ML estimates for real and hypothetical materials:

According to ML-r²SCAN, Ba5Pd6Sn6 (space group Im-3m, No. 229) has a spin-orbit-corrected cohesive energy E_coh of 3.83 eV/atom. At the ML-r²SCAN level, Cr2CoRh (space group Pmmm) shows a spin-orbit-corrected cohesive energy E_coh of 4.18 eV/atom. At the ML-r²SCAN level, Nd2Se3 (space group Pnma, No. 62) shows a spin-orbit-corrected cohesive energy E_coh of 5.27 eV/atom. According to ML-r²SCAN, Au6Mg10N (space group Fmmm, No. 69) has a spin-orbit-corrected cohesive energy E_coh of 3.11 eV/atom. According to ML-r²SCAN, CaIrO6Y (space group P-31c, No. 163) has a spin-orbit-corrected cohesive energy E_coh of 5.42 eV/atom. According to ML-r²SCAN, CsK3Mg2Sn2 (space group Pm, No. 6) has a spin-orbit-corrected cohesive energy E_coh of 1.84 eV/atom. According to ML-r²SCAN, In6Co5Ir (space group Immm) has a spin-orbit-corrected cohesive energy E_coh of 3.46 eV/atom. At the ML-r²SCAN level, V2CoRh (space group P4/mmm) shows a spin-orbit-corrected cohesive energy E_coh of 5.01 eV/atom. According to ML-r²SCAN, Sr2TaFe5Ni2 (space group P4/mbm) has a spin-orbit-corrected cohesive energy E_coh of 4.10 eV/atom. At the ML-r2SCAN+rVV10 level, Au2ILa6O (space group P21/c, No. 14) shows a spin-orbit-corrected cohesive energy E_coh of 4.96 eV/atom. At the ML-r²SCAN level, Ba3Hf7N7S5 (space group P6/mmm, No. 191) shows a spin-orbit-corrected cohesive energy E_coh of 6.35 eV/atom. According to ML-r²SCAN, MgSnIn5 (space group P4/mmm) has a spin-orbit-corrected cohesive energy E_coh of 2.24 eV/atom. At the ML-r2SCAN+rVV10 level, BiSn2SrY (space group Imm2, No. 44) shows a spin-orbit-corrected cohesive energy E_coh of 3.66 eV/atom. According to ML-r²SCAN, Al2Au6In2Sr (space group C2/m, No. 12) has a spin-orbit-corrected cohesive energy E_coh of 3.63 eV/atom. According to ML-r²SCAN, Ni6Pd3Ra2Sr (space group R-3m, No. 166) has a spin-orbit-corrected cohesive energy E_coh of 3.78 eV/atom. At the ML-r²SCAN level, HfTi3Rh2 (space group P4/mmm) shows a spin-orbit-corrected cohesive energy E_coh of 5.68 eV/atom. According to ML-r2SCAN+rVV10, CeLa3Te2 (space group Immm, No. 71) has a spin-orbit-corrected cohesive energy E_coh of 4.80 eV/atom. According to ML-r²SCAN, Ba2F2FeTe2 (space group P-4m2, No. 115) has a spin-orbit-corrected cohesive energy E_coh of 4.53 eV/atom. At the ML-r²SCAN level, Ca42Ti10In14GaSb13 (space group P321) shows a spin-orbit-corrected cohesive energy E_coh of 3.21 eV/atom. According to ML-r2SCAN+rVV10, CrGa3Sn2Te6 (space group C2/m, No. 12) has a spin-orbit-corrected cohesive energy E_coh of 2.98 eV/atom. At the ML-r²SCAN level, Ta14NbPd (space group Cmmm) shows a spin-orbit-corrected cohesive energy E_coh of 7.27 eV/atom. At the ML-r2SCAN+rVV10 level, Br4F2HfTl2 (space group I4/mmm, No. 139) shows a spin-orbit-corrected cohesive energy E_coh of 3.81 eV/atom. According to ML-r²SCAN, Ag6InGa (space group P4/mmm) has a spin-orbit-corrected cohesive energy E_coh of 2.82 eV/atom. At the ML-r²SCAN level, B2Cr2Rh (space group P4/mbm, No. 127) shows a spin-orbit-corrected cohesive energy E_coh of 5.29 eV/atom. At the ML-r2SCAN+rVV10 level, HRaS (space group R3m, No. 160) shows a spin-orbit-corrected cohesive energy E_coh of 3.74 eV/atom. At the ML-r²SCAN level, BIrNiZn (space group F-43m, No. 216) shows a spin-orbit-corrected cohesive energy E_coh of 4.90 eV/atom. At the ML-r²SCAN level, Ca3Zr2N2 (space group I4/mmm) shows a spin-orbit-corrected cohesive energy E_coh of 4.84 eV/atom. According to ML-r²SCAN, AuCaHf2NiZn (space group P-6m2, No. 187) has a spin-orbit-corrected cohesive energy E_coh of 4.34 eV/atom. At the ML-r2SCAN+rVV10 level, Be14S21Se3Zn2 (space group R-3m, No. 166) shows a spin-orbit-corrected cohesive energy E_coh of 4.10 eV/atom. At the ML-r2SCAN+rVV10 level, AgNaRbSb (space group P21/m, No. 11) shows a spin-orbit-corrected cohesive energy E_coh of 2.41 eV/atom. According to ML-r²SCAN, As4GeSiZn2 (space group I-4, No. 82) has a spin-orbit-corrected cohesive energy E_coh of 3.12 eV/atom. At the ML-r2SCAN+rVV10 level, RbCuHgSe2 (space group P2/c) shows a spin-orbit-corrected cohesive energy E_coh of 2.78 eV/atom.